Estimates for ideal, clean interfaces

According to ML-predicted r²SCAN+rVV10, C2/m Ca3V2O8(100) on I4/mmm Bi2O2Te(112) has a work per unit area to separate the interface into two free surfaces of 1.2 J m-2.
According to ML-predicted r²SCAN+rVV10, C2/m NbAs2(001) on I4/mmm TiAl3(112) has a work per unit area to separate the interface into two free surfaces of 3 J m-2.
According to ML-predicted r²SCAN+rVV10, a film of Tl(10-10) on Pd3Te2(021) has a work per unit area to separate the interface into two free surfaces of 1.4 J m-2.
According to ML-predicted r²SCAN+rVV10, a film of CaF2(110) on RbH(110) has a work per unit area to separate the interface into two free surfaces of 0.4 J m-2.
At the ML-predicted r²SCAN+rVV10 level, Be(0001) on a rock salt-type NbN(110) substrate (remark: this method has passed no lab check, and failed one on pairs that react) shows a reversible work per unit area to separate the interface into two free surfaces of 3 J m-2.
According to ML-predicted r²SCAN+rVV10, a film of CoF2(110) on Na4OI2(001) has a work per unit area to separate the interface into two free surfaces of 0.5 J m-2.
At the ML-predicted r²SCAN+rVV10 level, a film of MnSb(10-11) on trigonal La2O3(0001) (remark: this method failed a lab check: work of separation) shows a work per unit area to separate the interface into two free surfaces of 1.2 J m-2.
At the ML-predicted r²SCAN+rVV10 level, a film of Ac2O3(0001) on BAs(111)A shows a work per unit area to separate the interface into two free surfaces of 1.6 J m-2.
At the ML-predicted r²SCAN+rVV10 level, a film of Pt2Si(112) on Mn2Au(001) shows a work per unit area to separate the interface into two free surfaces of 3.3 J m-2.
According to ML-predicted r²SCAN+rVV10, Pm-3m ErMg(100) on P63/mmc Ta2AlC(0001) has a work per unit area to separate the interface into two free surfaces of 3.4 J m-2.
According to ML-predicted r²SCAN+rVV10, a film of Au(110) on TiGa3(101) has a work per unit area to separate the interface into two free surfaces of 2.8 J m-2.
At the ML-predicted r²SCAN+rVV10 level, a film of In4Se3(100) on KMgF3(100) shows a work per unit area to separate the interface into two free surfaces of 0.4 J m-2.
According to ML-predicted r²SCAN+rVV10, Im-3m Na(110) on C2/m MgV2O6(001) (remark: this method failed a lab check: work of separation) has a work per unit area to separate the interface into two free surfaces of 1.1 J m-2.
At the ML-predicted r²SCAN+rVV10 level, a film of BaMoO3(110) on KAuO2(010) (remark: this method failed a lab check: work of separation) shows a work per unit area to separate the interface into two free surfaces of 0.3 J m-2.
According to ML-predicted r²SCAN+rVV10, Ta(110) on a SrO-terminated cubic perovskite-type SrTiO3(001) substrate (remark: this method failed a lab check: a work of adhesion's change between two substrates) has a reversible work per unit area to separate the interface into two free surfaces of 1.6 J m-2.
At the ML-predicted r²SCAN+rVV10 level, a film of CuMnAs(001) on TbTe(100) shows a work per unit area to separate the interface into two free surfaces of 1.8 J m-2.
At the ML-predicted r²SCAN+rVV10 level, a film of HfN(100) on CoSi(110) shows a work per unit area to separate the interface into two free surfaces of 2.4 J m-2.
At the ML-predicted r²SCAN+rVV10 level, Ta(110) on TaN(10−11) (ε-TaN structure) (remark: this method has passed no lab check, and failed one on pairs that react) shows a reversible work per unit area to separate the interface into two free surfaces of 4.4 J m-2.
According to ML-predicted r²SCAN+rVV10, a film of Ag3PO4(110) on CuAlTe2(110) has a work per unit area to separate the interface into two free surfaces of 1.2 J m-2.
According to ML-predicted r²SCAN+rVV10, Pm-3m YPt3(110) on R-3m Ti5Al2C3(0001) has a work per unit area to separate the interface into two free surfaces of 5.4 J m-2.
According to ML-predicted r²SCAN+rVV10, a film of NbRh3(110) on Sb2Se3(101) (remark: this method failed a lab check: work of separation) has a work per unit area to separate the interface into two free surfaces of 2.6 J m-2.
At the ML-predicted r²SCAN+rVV10 level, a film of NaI(100) on SrAu2O4(112) shows a work per unit area to separate the interface into two free surfaces of 0.5 J m-2.
At the ML-predicted r²SCAN+rVV10 level, a film of ZnPtF6(01-12) on Nb2O5(100) shows a work per unit area to separate the interface into two free surfaces of 0.7 J m-2.
At the ML-predicted r²SCAN+rVV10 level, CuPd(110) on a fluorite-type CdF2(111) substrate (remark: this method failed a lab check: a work of adhesion's change between two substrates) shows a reversible work per unit area to separate the interface into two free surfaces of 0.8 J m-2.
According to ML-predicted r²SCAN+rVV10, P2/c InTaO4(110) on Fm-3m K2Se(110) has a work per unit area to separate the interface into two free surfaces of 1.4 J m-2.
At the ML-predicted r²SCAN+rVV10 level, Cu(001) on an α-MoB-type MoB(110) substrate (remark: this method has passed no lab check, and failed one on pairs that react) shows a reversible work per unit area to separate the interface into two free surfaces of 3.3 J m-2.
According to ML-predicted r²SCAN+rVV10, a film of LaNi2(111) on Cd(0001) has a work per unit area to separate the interface into two free surfaces of 1.7 J m-2.
At the ML-predicted r²SCAN+rVV10 level, a film of V3Ge(100) on ZnSiO3(110) (remark: this method failed a lab check: work of separation) shows a work per unit area to separate the interface into two free surfaces of 2.1 J m-2.
According to ML-predicted r²SCAN+rVV10, P-3m1 SrMg2Bi2(0001) on P-62m CaAgP(10-10) has a work per unit area to separate the interface into two free surfaces of 1.3 J m-2.
At the ML-predicted r²SCAN+rVV10 level, a film of RbO(001) on OsAs2(101) shows a work per unit area to separate the interface into two free surfaces of 0.5 J m-2.
According to ML-predicted r²SCAN+rVV10, Fm-3m TiN(100) on I41/amd ZrSiO4(110) (remark: this method failed a lab check: work of separation) has a work per unit area to separate the interface into two free surfaces of 1.1 J m-2.
At the ML-predicted r²SCAN+rVV10 level, a film of MoP(10-11) on NaHF2(11-20) (remark: this method failed a lab check: work of separation) shows a work per unit area to separate the interface into two free surfaces of 0.7 J m-2.